Throughout this document, values are a machine-learned model's estimates of what the named functional would produce, not calculations or measurements. Some random noise has been added.

The table lists the estimated r²SCAN work of separation after relaxation for the Sn(100)/Mo2N(100) (anti-anatase structure) interface with an amount of F equivalent to 0.70 ML (remark: not checked against measurements) as about 0.4 J m-2.
With estimated HSE, the binding energy of the complex for neutral pair from neutral constituents (energy released on pairing) for Se on O's site next to interstitial Ta in InGaZnO4 (P2/m, an ordered alloy) is -0.31 eV.
What does estimated HSE give for the binding energy (positive if they attract) (between neutral defects) of Ru on Ge's site next to interstitial vanadium in zinc-blende SiGe (F-43m, an ordered alloy)? 2.1 eV.
System: a complex of a palladium atom occupying a zinc lattice site and an aluminum atom occupying a zinc lattice site in zinc-blende ZnS; functional: estimated HSE; binding energy (positive if they attract) (between neutral defects): about 1.39 eV.
In estimated HSE, the binding energy (> 0 is attractive) for neutral defects associated with an Y-for-Si substitution paired with a Ta interstitial defect in zinc-blende SiGe (F-43m, #216, an ordered alloy) is 2.3 eV.
Checked the estimated r²SCAN interfacial segregation energy for the Li_i defect sitting between the Al0.6Hf0.4O1.7 film and the SiGe(001) surface (remark: an idealized interface; a learned potential made the glass) and got -1.6 eV.
The estimated r²SCAN value of the minimum segregation energy (interface minus semiconductor interior, at the most favourable site) for Ga on the Si sublattice at the SiGe(001) face beneath a layer of Hf (remark: an idealized interface) is about -0.8 eV.
Entry for the Be$_{Si}$–Mg$_{Ge}$ complex in zinc-blende SiGe (ordered alloy phase): estimated HSE association energy (neutral defects, energy released on pairing) = about 1.3 eV.
The predicted binding energy (drop in energy from two distant neutral defects to one neutral pair) for the nearest-neighbour configuration of H substituting for Se and S substituting for Se in single-layer WSe2, using estimated HSE, is 0.88 eV.
The minimum segregation energy (interface minus semiconductor interior, at the most favourable site) that estimated r²SCAN assigns to the Ca5Ge3/Si(001) heterointerface hosting Ge at a site normally held by Si (remark: an idealized interface) is -0.3 eV.
The estimated r²SCAN data give the interfacial segregation energy (energy at the preferred interface site, taking the semiconductor interior as zero) for the Ga0.9Al0.1O1.5/Si(001) interface with the In-on-Si substitution (remark: an idealized interface; a learned potential made the glass) as 0.4 eV.
Evaluating the binding energy (positive if they attract) (between neutral defects) for Ba on Si's site next to Na on Ge's site in zinc-blende SiGe (F-43m, an ordered alloy) with estimated HSE gives about 3.2 eV.
If estimated r²SCAN is used for Sb on the Si sublattice where TiAl (L10) meets Si(111) (remark: an idealized interface), the resulting segregation energy (dopant energy at the best interface site minus that inside the semiconductor) is -0.8 eV.
